{"compound": "K2RaIrO4", "space_group": "I-4m2", "method": "ML-DFT (r2SCAN)", "me* [m₀]": 5.2}
{"compound": "ScCu7Ni14Rh7W2", "space_group": "Cm", "method": "ML-DFT (r2SCAN)", "bulk modulus B0 [GPa]": 218}
{"compound": "amorphous HfSiO4 on Ga2AsP", "method": "ML-r2SCAN with hybrid band edges", "remark": "a learned potential made the glass; this method failed a lab check", "conduction-band offset ΔEc (barrier for electrons) [eV]": 2.46}
{"compound": "Li2Al2Cd2SbCl8F2", "space_group": "P21/c", "method": "ML-DFT (r2SCAN)", "remark": "without LO-TO splitting", "highest phonon wavenumber at q = 0 (without LO–TO splitting) [cm-1]": 677}
{"compound": "amorphous Zr0.78Hf0.15Si0.07O2", "method": "ML-r2SCAN with HSE06's shift", "remark": "a learned potential made the glass; this method failed a lab check", "predicted Tauc gap [eV]": 5.16}
{"compound": "Ca3BiI3", "space_group": "I4132", "method": "ML-r2SCAN+rVV10", "formation energy per atom [eV atom⁻¹]": -1.57}
{"compound": "Ni2FeTaO6", "space_group": "R3", "method": "ML-r2SCAN+U and HSE06", "ion-clamped dielectric constant": 5.13}
{"compound": "NiPtAg2", "space_group": "P4mm", "method": "ML-hybrid DFT (HSE06)", "predicted energy band gap [eV]": 0.00}
{"compound": "BaScCo4P4", "space_group": "P4/mmm", "method": "ML-DFT (r2SCAN)", "plasma frequency [eV]": 3.74}
{"compound": "LiZn2AlTe4", "space_group": "I-4", "system": "neutral Li vacancy, Li-rich", "method": "ML-r2SCAN+rVV10", "formation energy [eV]": 2.30}
{"compound": "LaCoCu3", "space_group": "C2/m", "method": "ML-DFT (r2SCAN)", "remark": "without LO-TO splitting", "highest phonon wavenumber at q = 0 (without LO–TO splitting) [cm-1]": 263}
{"compound": "monolayer zirconium disulfide/titanium nitride (100) interface", "method": "ML-r2SCAN+rVV10", "unrelaxed work of adhesion [J m-2]": 1.13}
{"compound": "Na3MgBe2Zn3B3S12", "space_group": "P-1", "method": "ML-G0W0 with spin-orbit coupling", "predicted energy band gap [eV]": 4.79}
{"compound": "Fm-3m Al(100) on Cmc21 Al4CO4(110)", "method": "ML-r2SCAN+rVV10 with HSE06 band edges", "remark": "this method failed a lab check", "n-type Schottky barrier height [eV]": 2.12}
{"compound": "monolayer ZrSe2 on IrO2(110)", "method": "ML-r2SCAN+rVV10 with HSE06 band edges", "remark": "this method failed a lab check", "n-type Schottky barrier height [eV]": 0.71}
{"compound": "InAl4N5", "space_group": "P21", "system": "Ga_In", "method": "an ML model of the study of a defect (r2SCAN, against HSE06's band edges, with one trapped carrier's self-interaction removed)", "remark": "further charges may be stable", "E_form (mid-gap Fermi level, growth conditions favoring the defect) [eV]": -0.18}
{"compound": "film of I4/mcm dimolybdenum boride (211) on Pca21 zirconia(100), lattice match 4", "method": "ML-r2SCAN+rVV10 with HSE06 band edges", "remark": "this method failed a lab check", "n-type Schottky barrier height [eV]": 1.47}
{"compound": "zirconium nitride (001)/iridium(001) interface", "method": "ML-r2SCAN+rVV10", "remark": "this method failed a lab check", "separation work [J m-2]": 4.26}
{"compound": "C8H20Cl2O2", "space_group": "P21/c", "method": "ML-r2SCAN+rVV10", "me* [m₀]": 1.48}
{"compound": "Y3Ti on amorphous SiO2", "method": "ML-DFT (r2SCAN)", "remark": "a learned potential made the glass; this method failed a lab check", "effective work function of the metal on the dielectric [eV]": 3.21}
{"compound": "monolayer MoSi2N4/Td-MoTe2 interface", "method": "ML-r2SCAN+rVV10 with HSE06 band edges", "remark": "this method failed a lab check", "n-type Schottky barrier height [eV]": 1.03}
{"compound": "BaMg2TeO6", "space_group": "P21/c", "method": "ML-DFT (r2SCAN)", "modulus of rigidity [GPa]": 45.9}
{"compound": "Mn9Zn3ReSi4Ru3", "space_group": "Im-3m", "method": "ML-r2SCAN+rVV10", "predicted energy band gap [eV]": 0.00}
{"compound": "Bi2MgO5", "space_group": "Pbca", "system": "F on O's site", "method": "an ML model of the study of a defect (r2SCAN, against HSE06's band edges, with one trapped carrier's self-interaction removed)", "remark": "further charges may be stable", "E_form (mid-gap Fermi level, growth conditions favoring the defect) [eV]": 0.03}
{"compound": "W2Co3Ru3", "space_group": "P-6m2", "method": "ML-DFT (r2SCAN)", "bulk modulus B0 [GPa]": 275}
{"compound": "amorphous Bi2O3-ZrO2 (47.1 mol% Bi2O3, balance ZrO2)", "method": "ML-r2SCAN+rVV10", "remark": "a learned potential made the glass", "formation energy per atom [eV atom⁻¹]": -2.24}
{"compound": "Zn2Ni2SF6", "space_group": "Fd-3m", "method": "ML-r2SCAN+U", "bulk modulus B0 [GPa]": 112}
{"compound": "Cs5TlMo4O16", "space_group": "C2/c", "system": "Tl vacancy, in the growth that favours it most", "method": "ML-r2SCAN with HSE06 band edges", "remark": "further charges may be stable", "formation energy ΔEf with the Fermi level at the center of the bandgap [eV]": 3.34}
{"compound": "In0.3125Ga0.6875As0.375Sb0.625/InxAl1−xAs (x = 0.875) heterostructure (substrate: In0.375Al0.625As(001))", "method": "ML-HSE06 + spin-orbit coupling", "remark": "this method failed a lab check", "CBM of In0.875Al0.125As relative to In0.3125Ga0.6875As0.375Sb0.625 [eV]": -0.44}
{"compound": "In0.5625Al0.4375As0.5625P0.4375/InxGa1−xAs (x = 0.75) heterostructure (substrate: InP(001))", "method": "ML-HSE06 + spin-orbit coupling", "remark": "this method failed a lab check", "VBM of In0.5625Al0.4375As0.5625P0.4375 relative to In0.75Ga0.25As [eV]": -0.43}
{"compound": "amorphous Ga50In6S44", "method": "ML-r2SCAN with HSE06's shift", "remark": "a learned potential made the glass; this method failed a lab check", "predicted Tauc gap [eV]": 1.44}
{"compound": "SnTeS homobilayer", "method": "ML-r2SCAN+rVV10", "remark": "this method failed a lab check", "work of adhesion (Wad) [J m-2]": 0.267}